Estimates, from a fitted model

Columns: ML-estimated atomic volume Ω [Å³]; ML-estimated highest Γ-point phonon frequency [cm⁻¹]; ML-estimated shear modulus μ [gigapascals]
Gd2SiI2: 33, 300, 15
GeS0.9Se0.1: 21, 320, 22
Na1 O6 S2 Sc1: 13.8, 1100, 22
Co1 F5 Tl1: 13.8, 570, 23
K2 Mo1 O12 W3: 14.3, 1000, 37
Sr6V4Se11O5: 22, 720, 17
Ba1 F1 K2 O4 P1: 16.2, 1000, 24
B2 La1 Os2: 15.3, 710, 72
K6 O9 Sn2 Te1: 18.0, 710, 20
Ca4 H1 O13 P1 Ti3: 11.9, 1400, 54
Bi9 Sr9 Zn4: 33, 170, 20
Mg2P2H10CCl2O11: 10.6, 3400, 19
Sc0.8Fe0.2F3: 14.5, 630, 41
C2 Ce4 Cl5: 24, 570, 21
Br4 Cs1 H1 O2 Se8: 27, 1200, 6.3
NdH4C6Cl2O7: 13.0, 3200, 11
Ba5 F1 H7 N2 O1 Sb2: 19.5, 2200, 18
Ca1 Pd2 Sn2: 22, 200, 21
Bi1 Br2: 34, 180, 7.6
O6 Pt1 Se2 (P21/c, monoclinic): 14.0, 840, 22
FeWBrO4: 17.0, 950, 24
Bi1 Br1 H6 O11 Se2: 12.6, 2300, 13
Cs2FeI4: 46, 180, 5.1
Lu4 O4 Se4 Ti1: 18.3, 580, 40